# A fitted model's guesses (not first-principles results)

formula, theory, remark, formation energy [eV atom⁻¹]
"amorphous cobalt-niobium-molybdenum-nickel (68 at.% Co, 19 at.% Nb, 7 at.% Mo and 6 at.% Ni)", ML-DFT (r2SCAN), a learned potential made the glass, 0.1